Estimated by a model fitted to DFT

wurtzite GaN, P on N's site next to Sr on Ga's site | ML-estimated HSE06 | binding energy for P_N(0) + Sr_Ga(+1) → P_N–Sr_Ga(+1): 0.63 eV
corundum (Al2O3), one Cu atom in an interstitial position directly beside one Sn atom in place of a host Al atom | ML-HSE06 | binding energy (attraction positive) for Sn_Al(-1) + Cu_i(+1) → Sn_Al–Cu_i(0): 1.14 eV
BN in F-43m, Mg on B's site next to Zn on B's site | ML-predicted HSE06 | energy released by the reaction Mg_B(-1) + Zn_B(0) → Mg_B–Zn_B(-1): 0.33 eV
HfZrO4 in Pc, interstitial Au atoms in charge state +1, ordered ferroelectric | ML-predicted HSE06 | migration enthalpy: 1.31 eV